Values estimated by a neural network (not simulated directly):

When the (110) surface of ZnGeSb2 (space group I-42d) (from the bulk band edges) is calculated with ML-HSE06, the ionization potential is 4.74 eV.
When Ir migration by the interstitial mechanism in TmIrSn (space group P-62m) (path: the easiest) is calculated with ML-r²SCAN on a learned potential's paths, the E_mig is 0.68 eV.
We ran ML-PBEsol on the (100) Nb2Ti2C3 surface (space group C2/m, no. 12) and found that its work function Φ is 5.05 eV.
When an arsenic-on-selenium substitution in AlAc3Se6 (space group Cmc21, no. 36) is calculated with an ML model of the study of a defect (r²SCAN, against HSE06's band edges, with one trapped carrier's self-interaction removed) (remark: further charges may be stable), the defect formation energy at mid-gap under the most favorable growth conditions is 1.00 eV.
We ran ML-r²SCAN+U and HSE06 on V3GaO9 (space group C2/m, no. 12) and found that its ε_∞ is 4.74.
We ran ML-r²SCAN+rVV10 on C8H12HgPt2S2 (space group C2/m, no. 12) and found that its CBM effective mass is 1.14 m₀.
We ran ML-r²SCAN on Ag3Zr3Mg7 (space group Cmc21, no. 36) and found that its shear modulus G is 29.1 GPa.
When GeVW6 (space group P4/mmm, no. 123) is calculated with ML-r²SCAN, the bulk modulus B is 286 GPa.